Machine-learning estimates, not calculations

- Ti₃Al(202̄1) on CoGa(110): ML-r²SCAN+rVV10 work of separation per unit area 4.06 J/m2
- UO₃(100) on CaSe(100): ML-r²SCAN+rVV10 work of separation per unit area 0.64 J/m2
- TbHg(110) on SrO₂(001): ML-r²SCAN+rVV10 (remark: this method failed a lab check: work of separation) work of separation per unit area 4.19 J/m2
- Co₂AlSi₂(0001) on Ni₃S₂(101̄1): ML-r²SCAN+rVV10 work of separation per unit area 1.67 J/m2
- P63/mmc Lu(0001) on C2/m TaSb2(001): ML-r²SCAN+rVV10 work of separation per unit area 3 J/m2
- Tc(101̄1) on BeO(101̄0): ML-r²SCAN+rVV10 (remark: this method failed a lab check: work of separation) work of separation per unit area 1.53 J/m2
- VNi₃(101) on HfSi(110): ML-r²SCAN+rVV10 work of separation per unit area 4.46 J/m2
- CoSi₂(111) on RbDyO₂(101̄1): ML-r²SCAN+rVV10 (remark: this method failed a lab check: work of separation) work of separation per unit area 0.64 J/m2
- Fd-3m LaRu2(100) on Pnma NaMgF3(101): ML-r²SCAN+rVV10 (remark: this method failed a lab check: work of separation) work of separation per unit area 0.92 J/m2
- R-3m NaHoS2(10-14) on Pnma SrZrO3(010): ML-r²SCAN+rVV10 work of separation per unit area 1.51 J/m2
- Ag₂F(101̄0) on PrHg(110): ML-r²SCAN+rVV10 work of separation per unit area 2.65 J/m2
- NiB(010) on ScPt₃(100): ML-r²SCAN+rVV10 work of separation per unit area 3.41 J/m2